Machine-learning estimates, not calculations

Task: estimate the estimated HSE06 result for Ge on Si's site next to P on Si's site in β-Si3N4 (P63/m) (remark: shallow levels aren't counted).
Answer: transition level (-1/-3) above Ev 4.99 eV

Task: estimate the ML-predicted HSE06 result for the (B_Si–Cl_i) defect complex in 4H-SiC (remark: shallow levels aren't counted).
Answer: donor level (+1/0) above Ev 0.03 eV

Task: estimate the ML-estimated HSE06 result for the (Nb_Al–Sn_Al) defect complex in sapphire (Al2O3) (remark: shallow levels aren't counted).
Answer: acceptor level (0/-1) above Ev 5.82 eV

Task: estimate the surrogate HSE06 result for the (S_O–Y_Hf) defect complex in monoclinic HfO2 (remark: shallow levels aren't counted).
Answer: double acceptor level (-1/-2) above Ev 5.67 eV